Estimated by a model fitted to DFT

crystal & method & remark & interfacial work of separation [J m⁻²] \\
\hline
hexagonal BaAg$_{5}$(0001) on a C40 NbGe$_{2}$(0001) substrate & ML-predicted r2SCAN+rVV10 & - & 1.95 \\
bcc Cr(100) on a β′-NbRu(101) substrate & ML-predicted r2SCAN+rVV10 & - & 3.67 \\
P42/nmc ZrO2(001) on Amm2 KNbO3(100) & ML-predicted r2SCAN+rVV10 & - & 0.68 \\
cubic Laves phase YPt$_{2}$(110) on an orthorhombic YSi(010) substrate & ML-predicted r2SCAN+rVV10 & - & 3.15 \\
C15 LuIr$_{2}$(100) on a tetragonal YSi$_{2}$(001) substrate & ML-predicted r2SCAN+rVV10 & - & 4 \\
fcc Pt(100) on a cubic TiIr$_{3}$(111) substrate & ML-predicted r2SCAN+rVV10 & - & 4.97 \\
Ag(001)/SrF$_{2}$(110) stack & ML-predicted r2SCAN+rVV10 & this method failed a lab check: a work of adhesion's change between two substrates & 0.46 \\
B2 PrMg(100) on an orthorhombic Fe$_{3}$C(110) substrate & ML-predicted r2SCAN+rVV10 & - & 2.82 \\
Pt(111)/HfSiO$_{4}$(100) stack & ML-predicted r2SCAN+rVV10 & this method failed a lab check: a work of adhesion's change between two substrates & 1.03 \\
cubic Laves phase ZrW$_{2}$(110) on an orthorhombic NbB(111) substrate & ML-predicted r2SCAN+rVV10 & - & 5.97 \\
α-Al(110) on an α-W(100) substrate & ML-predicted r2SCAN+rVV10 & - & 4.97 \\
cubic YPd$_{3}$(100) on a L12 ScRh$_{3}$(111) substrate & ML-predicted r2SCAN+rVV10 & - & 3.56 \\